Task: estimate the ML-r²SCAN+rVV10 with HSE06 band edges result for the Br_Te defect in Si1 Te4 Zr1 in Cmc2_1 (in the growth that favours it most) (remark: further charges may be stable).
Answer: defect formation energy with E_F halfway between the VBM and CBM 0.7 eV

Q: What does ML-DFT (r2SCAN) give for B3 W4(114) surface in Imm2?
A: The E_vac − E_F is 4.7 eV.

Q: What does ML-r²SCAN+rVV10 give for Zn(0001)/monolayer Bi2Se3?
A: The work of separation without relaxation is 0.4 J m-2.

Q: What does ML-r²SCAN+rVV10 with HSE06 band edges give for monolayer BiOBr on TaN(110) (remark: this method failed a lab check)?
A: The Schottky barrier to the conduction band is -0.5 eV.

Q: What does ML-DFT (r2SCAN) give for Mg5 Se1 Te4 in P-3c1?
A: The hole mass is 0.7 m₀.

Task: estimate the ML-DFT (r2SCAN) result for Be2 Cu2 Ge1 O5 in Cc (at 300 K).
Answer: phonon thermal conductivity of the isotopically pure crystal 7 W/m·K

Q: What does ML-r²SCAN with HSE06's shift give for non-crystalline titanium-arsenic-selenium (67 at.% Ti, 7 at.% As and 26 at.% Se) (remark: a learned potential made the glass; this method failed a lab check)?
A: The predicted Tauc gap is 2.9 eV.

Q: What does ML-DFT (r2SCAN) give for Pt7 Ti9 Zn2(211) surface in Pm-3m?
A: The E_vac − E_F is 3.9 eV.

Task: estimate the ML-DFT (r2SCAN) result for Ba3 Cu1 Ir1 O6 in C2/c.
Answer: shear modulus G 43 GPa

Q: What does ML-hybrid DFT (HSE06) give for the F_O defect in O6 Se2 Ti1 in P2_1/c (remark: further charges may be stable)?
A: The E(+/0) - E_VBM is 2.9 eV.

Task: estimate the ML-r²SCAN+U result for Ag2 I4 Mn1 in Pbam.
Answer: B_0 22 GPa

Q: What does ML-r²SCAN+rVV10 with HSE06 band edges give for Pd(111) on MgCO3(10−14) (calcite structure)?
A: The Schottky barrier to the conduction band is 3.3 eV.

Task: estimate the ML-r²SCAN+D4 result for B3 Cl3 O3(10-1) surface in C2/c.
Answer: E_surf 0.1 J m-2

Task: estimate the ML-r²SCAN+rVV10 result for amorphous Co67H33 at 2.102 g/cm³ (remark: a learned potential made the glass).
Answer: Young modulus 161 GPa

Q: What does ML-QSGW give for Ag2 Ge1 Mg1 S2 Te2 in C2?
A: The predicted bandgap energy is 1.9 eV.

Task: estimate the ML-DFT (r2SCAN) result for Ca2 Co4 Ga6 La6 Mg1 Tl8 in C2/m.
Answer: shear modulus G 30 GPa